Wherever a method is named below, the value is a machine-learned estimate of what it would give, not a calculation or measurement. Some random noise has been added.

The value we adopt for the ML-predicted r2SCAN relaxed interfacial work of separation of Ni(111) bonded to Y2SiO5(-111) (X2 oxyorthosilicate structure) with 1.3e15 atoms/cm² of Al in between (remark: not checked against measurements) is 1.0 J/m².
The short answer is that the ML-predicted r2SCAN interfacial work of separation for a layer of Rh(001) on a substrate of Sc2O3(110) (bixbyite structure) with F at a coverage of 0.11 ML sandwiched between them (remark: not checked against measurements) is 1.1 J/m2.
This section concerns Tl(0001) bonded to O-ended PtCoO2(0001) (delafossite structure) with F at a coverage of 0.89 ML in between (remark: not checked against measurements), whose relaxed work of separation (cost per unit area of detaching the film, with the impurity on the more favourable face) in ML-predicted r2SCAN is 1.40 J/m².
Question: For Cu(111) deposited over 7.8 Zr atoms per square nanometre on Ti2N(111) (anti-rutile structure) (remark: this method has passed no lab check, and failed one on pairs that react), what is the relaxed film-substrate work of separation in ML-predicted r2SCAN+rVV10? Answer: 3.5 J/m2.
